crystalline ZrC/HfSiO4 interface; ML-r2SCAN (remark: a learned potential made the glass; this method failed a lab check); effective work function: 4.57 eV
Cu3Mo/HfO2 interface; ML-r2SCAN (remark: a learned potential made the glass; this method failed a lab check); effective work function: 3.97 eV
crystalline IrNb/ZrO2 interface, with 4.5 interfacial O atoms per nm²; ML-r2SCAN (remark: a learned potential made the glass; this method failed a lab check); effective work function: 4.30 eV
AgGa/ZrO2 interface; ML-r2SCAN (remark: a learned potential made the glass; this method failed a lab check); effective work function: 3.96 eV
largely disordered Pb3Ir/HfO2 interface, with 7 interfacial O atoms per nm²; ML-r2SCAN (remark: a learned potential made the glass; this method failed a lab check); effective work function: 4.87 eV
Pt3Re on amorphous HfO2; ML-r2SCAN (remark: a learned potential made the glass; this method failed a lab check); effective work function: 4.85 eV
crystalline Zr3Tl/HfO2 interface, with 7 interfacial O atoms per nm²; ML-r2SCAN (remark: a learned potential made the glass; this method failed a lab check); effective work function: 3.60 eV
Nb3Pt/HfSiO4 interface, with 7 interfacial O atoms per nm²; ML-r2SCAN (remark: a learned potential made the glass; this method failed a lab check); effective work function: 4.61 eV
crystalline Nb3VN4/ZrO2 interface, with 4.5 interfacial O atoms per nm²; ML-r2SCAN (remark: a learned potential made the glass; this method failed a lab check); effective work function: 4.71 eV
crystalline Mo3Mg/ZrO2 interface, with 2 interfacial O atoms per nm²; ML-r2SCAN (remark: a learned potential made the glass; this method failed a lab check); effective work function: 3.81 eV
crystalline W3MoC4 on amorphous HfSiO4 with 7 O/nm² between them; ML-r2SCAN (remark: a learned potential made the glass; this method failed a lab check); effective work function: 4.80 eV
crystalline ReV/ZrO2 interface; ML-r2SCAN (remark: a learned potential made the glass; this method failed a lab check); effective work function: 4.00 eV
Zr3Sb/Al2O3 interface; ML-r2SCAN (remark: a learned potential made the glass; this method failed a lab check); effective work function: 3.69 eV
largely disordered Hf3Tl/HfO2 interface, with 2 interfacial O atoms per nm²; ML-r2SCAN (remark: a learned potential made the glass; this method failed a lab check); effective work function: 3.55 eV
crystalline NbTaN2 on amorphous HfO2; ML-r2SCAN (remark: a learned potential made the glass; this method failed a lab check); effective work function: 4.49 eV
AuCu/HfSiO4 interface; ML-r2SCAN (remark: a learned potential made the glass; this method failed a lab check); effective work function: 4.66 eV
AlBe/HfO2 interface; ML-r2SCAN (remark: a learned potential made the glass; this method failed a lab check); effective work function: 3.46 eV
largely disordered Nb3Al/HfO2 interface, with 2 interfacial O atoms per nm²; ML-r2SCAN (remark: a learned potential made the glass; this method failed a lab check); effective work function: 3.83 eV
CrPt/Al2O3 interface; ML-r2SCAN (remark: a learned potential made the glass; this method failed a lab check); effective work function: 4.66 eV
CuTa on amorphous SiO2; ML-r2SCAN (remark: a learned potential made the glass; this method failed a lab check); effective work function: 4.06 eV
crystalline CuIr/Al2O3 interface; ML-r2SCAN (remark: a learned potential made the glass; this method failed a lab check); effective work function: 5.10 eV
SbOs/Al2O3 interface; ML-r2SCAN (remark: a learned potential made the glass; this method failed a lab check); effective work function: 4.57 eV
crystalline HfTaN2 on amorphous Al2O3 with 4.5 O/nm² between them; ML-r2SCAN (remark: a learned potential made the glass; this method failed a lab check); effective work function: 4.50 eV
RhW/ZrO2 interface, with 2 interfacial O atoms per nm²; ML-r2SCAN (remark: a learned potential made the glass; this method failed a lab check); effective work function: 4.37 eV